1. RbGa3P4Os (I-4m2), gallium diffusing interstitially, path: the easiest: ML-r²SCAN on a learned potential's paths migration barrier 0.6 eV
2. ordered Cs0.75Rb2.25LaTe3 (Cmc2_1): ML-r²SCAN hole mass 5 m_e
3. RuSi (ruthenium monosilicide) (Immm), (110) surface: ML-r²SCAN work function 5.0 eV
4. YB3O6 (yttrium metaborate) (Ibam), substitutional magnesium impurity at the yttrium site: ML-r²SCAN with HSE06 band edges (remark: further charges may be stable) transition level above valence band (0/-1) 1.4 eV
5. bilayer MoNCl3: ML-r²SCAN+rVV10 (remark: this method failed a lab check) work of separation 0.16 J/m²
6. amorphous Zn30Te30Se15S25: ML-r²SCAN+rVV10 (remark: a learned potential made the glass) Young's modulus 28 GPa
7. Pd4Cu3Au(100) slab (Pmma): ML-r²SCAN work function 5.0 eV
8. Ga2SiO5 (Pnma): ML-r²SCAN+rVV10 mean electron mass 0.4 m_e
9. amorphous titanium niobium oxide (Ti0.69Nb0.31O2.155): ML-r²SCAN+rVV10 (remark: a learned potential made the glass) formation energy -3.1 eV/atom
10. YTaO4(010)/Ni(111) interface: ML-r²SCAN+rVV10 with HSE06 band edges electron barrier 1.2 eV
11. K3YSc2S6 (C2/m): ML-r²SCAN predicted band gap 2.3 eV
12. NaScO2 (P2_1/c): ML-r²SCAN energy of formation -3.1 eV/atom
13. CaInScSe4 (Cmcm), (010) surface, from the bulk band edges: ML-HSE ionization energy 6.6 eV
14. Ag3Sn(100)/GeSb2Te4(0001) stack: ML-r²SCAN+rVV10 with HSE06 band edges (remark: this method failed a lab check) electron barrier -0.1 eV
15. Re3B on InAlAs2(110): ML-r²SCAN interface energy 1.8 J/m²
16. SrLuZrN3 (P2_1/m): ML-r²SCAN predicted band gap 0.9 eV
17. amorphous As72N22La6 oxide: an ML model of a learned potential density 3.7 g/cm³
18. film of Ba2ZnSb2(010) on Si(111), coincidence cell 3: ML-r²SCAN+rVV10 (remark: this method failed a lab check) work of separation 1.3 J/m²
19. YPd5Bi2 (I4/mmm): ML-r²SCAN predicted band gap 0.0 eV
20. In0.125Al0.0625Ga0.8125As/InAlAs (In content 37.5%) heterojunction, pseudomorphic on GaAs(001): ML-HSE06 with spin–orbit coupling (remark: this method failed a lab check) electron barrier from the first layer into the second 0.3 eV
21. amorphous Sb-Nb-P-As (37 at.% Nb, 12 at.% P and 11 at.% As, balance Sb): ML-r²SCAN with HSE06's shift (remark: a learned potential made the glass; this method failed a lab check) predicted Tauc gap 1.7 eV
22. NbS2/1L MoTe2 junction: ML-r²SCAN+rVV10 unrelaxed work of separation 0.4 J/m²
23. amorphous W-Te-O (cation ratio W:Te = 79:21): ML-r²SCAN (remark: a learned potential made the glass) static dielectric constant 15
24. Zr2FePd5 (Pbam): ML-r²SCAN predicted band gap 0.0 eV
25. LuAuAl4(103) slab (I4/mmm): ML-r²SCAN work function 4.1 eV
26. film of ZnCd on a-ZrO2: ML-r²SCAN (remark: a learned potential made the glass) unrelaxed work of separation 0.6 J/m²
27. TaSe2/1L ZrNCl junction: ML-r²SCAN+rVV10 with HSE06 band edges (remark: this method failed a lab check) electron barrier 1.0 eV
28. MnSc24Se24S23 (P1), temperature: 300: ML-r²SCAN+rVV10 mean lattice thermal conductivity with one isotope of each element at 300 K by the Boltzmann equation in r2SCAN 2.2 W/(m K)
29. Ni (nickel) (Fm-3m), isolated W solute atom: ML-r²SCAN heat of solution from its element -0.1 eV
30. Ba2GeO4 (barium orthogermanate) (I-4): ML-r²SCAN, quasi-harmonic to first order mean linear thermal expansion at 300 K by r2SCAN 12 10⁻⁶/K
31. Ac2MgPdO6 (P2_1/c): ML-r²SCAN static permittivity 20
32. AgPt3 (Fm-3m): ML-r²SCAN phonon-limited resistivity at 300 K 8 μΩ cm